ML-r²SCAN+rVV10 with HSE06 band edges gives NiAl(110) on AlF3(01−12) (rhombohedral trifluoride structure) a barrier height Φ<sub>Bn</sub> of 2.1 eV.
ML-r²SCAN+rVV10 with HSE06 band edges gives a Ni (111)/diamond-type C (001) stack a barrier height Φ<sub>Bn</sub> of 4.4 eV.
ML-r²SCAN+rVV10 with HSE06 band edges gives a Pb (111)/MoO<sub>3</sub> (100) stack a barrier height Φ<sub>Bn</sub> of 0.4 eV.
ML-r²SCAN+rVV10 with HSE06 band edges gives Sn(100) on ZnWO4(010) (wolframite structure) a barrier height Φ<sub>Bn</sub> of 0.6 eV.
ML-r²SCAN+rVV10 with HSE06 band edges predicts that a Ga (010)/ZrO2-terminated BaZrO<sub>3</sub> (001) stack has a barrier height Φ<sub>Bn</sub> of 1.5 eV.
ML-r²SCAN+rVV10 with HSE06 band edges predicts that Os(0001) on PbF2(110) (fluorite structure) has a barrier height Φ<sub>Bn</sub> of 2.5 eV.
ML-r²SCAN+rVV10 with HSE06 band edges predicts that a Cu (001)/SrHfO<sub>3</sub> (001) stack has a barrier height Φ<sub>Bn</sub> of 2.0 eV.
ML-r²SCAN+rVV10 with HSE06 band edges gives Li(110) on ZrSiO4(101) (zircon structure) a barrier height Φ<sub>Bn</sub> of 1.5 eV.
ML-r²SCAN+rVV10 with HSE06 band edges gives a TiAl (101)/MgSiN<sub>2</sub> (010) stack a barrier height Φ<sub>Bn</sub> of 2.5 eV.
ML-r²SCAN+rVV10 with HSE06 band edges predicts that a Ti (0001)/Cu<sub>2</sub>O (111) stack has a barrier height Φ<sub>Bn</sub> of 0.9 eV.
ML-r²SCAN+rVV10 with HSE06 band edges predicts that a Pt (001)/Zr-terminated CaZrO<sub>3</sub> (010) stack has a barrier height Φ<sub>Bn</sub> of 3.0 eV.
ML-r²SCAN+rVV10 with HSE06 band edges predicts that a Sn (100)/HfSiO<sub>4</sub> (100) stack has a barrier height Φ<sub>Bn</sub> of 2.5 eV.